Rough figures, taken from calculations and perturbed at random

[approximate HSE06] monoclinic HfO2, Nb substituting for Hf and Al occupying one Hf site side by side: binding energy (positive if they attract) (Al_Hf(-1) + Nb_Hf(+1) → Al_Hf–Nb_Hf(0)) = -0.22 eV
[approximate HSE06] 4H-SiC (P63mc), titanium on the silicon site paired with a missing carbon atom: binding energy in the neutral charge state = 2.01 eV